Estimates, from a fitted model

# ML-estimated elastic constant C11 [GPa]; ML-estimated Debye temperature [K]; ML-estimated thermal conductivity [W/(m K)]; ML-estimated linear thermal expansion coefficient [10⁻⁶/K]
Mn₃Al₂(NiO₄)₃, 311 630 4.93 8.8
Fe₀.₉₁Ir₀.₀₉, 213 400 30.6 10.8
Ag₃PSe₃, 46.4 130 0.313 17.4
Rb₂Sr₃SeBr₁₂, 26.9 140 0.446 34.9
K₀.₈₈Ti₂.₃₂Co₁.₆₈O₈, 229 490 2.73 9.3
K₂SrSiF₈, 69 320 1.45 24.1
Sm₅YRh₄, 102 180 10.1 12.7
Rb3CaCl5O17, 33.2 240 1.06 43.4
Sc0.943I0.15O0.85, 239 500 8.3 13.4
Ca₂.₉₅Mg₀.₀₅Fe₁.₉₆Al₀.₀₄Si₃O₁₂, 283 720 7.2 6.8
Ca3Ga4Co4Sb12P4, 124 280 5.6 13.2
Mg₂₁Fe₈Sb₇C₁₂, 162 390 3.06 12.6
Ag₀.₇₅Te₀.₂₅, 90 160 7.1 22.1
BaNaCl₃, 49.2 230 1.05 34.8
anti-bixbyite cadmium nitride, 156 280 6.8 14.0
Ni2WO4, 278 410 5.8 9.0